ML-r2SCAN predicts that SnMg₇ in No. 72 has a R(633 nm) of 85.2 %.

ML-r2SCAN+rVV10 with HSE06 band edges gives a Sm-for-Cd substitution (Sm_Cd) in AlCdAgTe₃ in No. 8 (at the allowed chemical potentials that minimize its formation energy) (remark: further charges may be stable) a formation energy E_f of the defect with charge +1 for a Fermi level at the top of the valence band of 1.09 eV.

ML-r2SCAN predicts that Mo₄Si in No. 166 has a spin polarization at the Fermi level of 7 %.

ML-r2SCAN+U+rVV10 gives CrAgRb₂I₆ in No. 10 a hole DOS mass mdh of 1.61 m_e.

ML-r2SCAN+rVV10 and r2SCAN gives YO₄P in No. 54 an IIR of the strongest band of 891 km/mol.

ML-r2SCAN gives Au₅RhMg₂ in No. 139 an ε2^inter(1.25 eV) of 36.4.

ML-r2SCAN+rVV10 predicts that PtIrTe₄ in No. 10 has a maximum spin moment within an atomic sphere of 0.30 μB.

ML-r2SCAN+rVV10 predicts that potassium iodide (110)/bismuth indate (100) has an interfacial dipole shift of -0.81 eV.

ML-r2SCAN+U gives UNiPbO₆ in No. 149 an average sound velocity of 2.89 km s⁻¹.

ML-r2SCAN gives Mg₂Y₄La₃Sr in No. 194 a −Re(ε)/Im(ε) at a wavelength of 633 nm of 0.40.

ML-r2SCAN+rVV10 and r2SCAN gives HfSi6Te9Se in R-3 a max. polar LO freq. of 417 1/cm.

ML-r2SCAN+U+rVV10 and HSE06 gives Zn4Cu2Ag3W3O18 in P1 a clamped-ion polarisability of 45.7 Å³ per formula unit.

ML-r2SCAN predicts that LiCu in P-6m2 has an ε2^inter(1.5 eV) of 9.8.

ML-r2SCAN gives Ni₂Sc₂BP in No. 62 an unscreened intraband plasma energy of 2.72 eV.

ML-r2SCAN+U gives K₂MnTi₂O₆ in No. 166 a hole effective mass in the ab plane of 4.2 m_e.

ML-r2SCAN+U gives Cr₇Al₂Ac₇O₂₄ in No. 57 a bulk modulus of elasticity of 173 GPa.